Approximate values: calculated results with some random noise added.

With approximate DFT-HSE06, the migration barrier for 3D diffusion for migration of the sodium interstitial in calcium fluoride (Fm-3m, no. 225, fluorite-type, charge state +1) is about 2.55 eV.
Modelling migration of the lanthanum interstitial in hafnium orthosilicate (I4_1/amd, no. 141, zircon-type, charge state +3) with approximate DFT-r2SCAN, one finds that the barrier to migration in the [0 0 1] direction is 2.0 eV.
The approximate DFT-r2SCAN result for the migration barrier for 3D diffusion of vacancy-mediated germanium diffusion on the gallium sublattice in gallium(III) arsenide (F-43m, no. 216, zinc-blende, charge state -2) is about 2.12 eV.
Entry for migration of the arsenic interstitial in gallium(III) nitride (P6_3mc, no. 186, wurtzite, charge state -1) (remark: In r2SCAN a form with the displaced host atom further from the guest, or the host further rearranged, lies up to 0.3 eV below the lowest compact form): approximate DFT-HSE06 migration energy in the (0 0 1) plane = about 1.68 eV.
Question: For migration of the sodium interstitial in germania (P4_2/mnm, no. 136, rutile, charge state +1), what is the barrier to migration in the [0 0 1] direction in approximate DFT-r2SCAN? Answer: about 0.41 eV.
As for vacancy-mediated zinc diffusion on the molybdenum sublattice in molybdenum (Im-3m, no. 229, bcc), the migration barrier for 3D diffusion with approximate DFT-r2SCAN comes out at about 1.86 eV.
Approximate DFT-HSE06 migration barrier for 3D diffusion for migration of the gold interstitial in silicon (Fd-3m, no. 227, diamond-cubic, charge state +1): 0.01 eV.
Method: approximate DFT-r2SCAN; property: migration barrier for 3D diffusion; structure: migration of the bromine interstitial in silicon (Fd-3m, no. 227, diamond-cubic, charge state +1) (remark: The program warned of excitonic_instability at the lowest form or on the highest hop, so an electronic state may not be the lowest; At the highest saddle the closed shell isn't the lowest electronic state; If the spin changes on the way, to 2 unpaired electrons, the barrier in r2SCAN in the smaller cell could be as low as 1.60 eV); value: about 1.73 eV.
Next is Co migration by the interstitial mechanism in SiC (P63mc, 4H, charge 0, unpaired electrons: 1), where approximate DFT-r2SCAN puts the migration energy in the (0 0 1) plane at about 1.85 eV.
The predicted migration energy in the (0 0 1) plane for migration of the lanthanum interstitial in titania (I4_1/amd, no. 141, anatase, charge state +3), using approximate DFT-HSE06, is 2.10 eV.
This section concerns migration of the calcium interstitial in tungsten diselenide (P6_3/mmc, no. 194, bulk 2H, charge state +2) (remark: r2SCAN's barrier changed by -0.26 eV from the smaller supercell to the larger, so it may not be converged in the cell's size), whose migration energy in the (0 0 1) plane in approximate DFT-HSE06 is 1.39 eV.
We consider migration of the hydrogen interstitial in germania (P4_2/mnm, no. 136, rutile, charge state +1), for which the approximate DFT-HSE06 barrier to migration in the [0 0 1] direction is about 0.88 eV.
Property: migration energy in the (1 0 0) plane; system: migration of the phosphorus interstitial in hafnia (P2_1/c, no. 14, monoclinic, charge state -1); approximate DFT-r2SCAN value: 1.4 eV.
The approximate DFT-HSE06 number for the migration barrier for 3D diffusion of Zn migration by the interstitial mechanism in Si (Fd-3m, diamond-cubic, charge +2) is 0.9 eV.
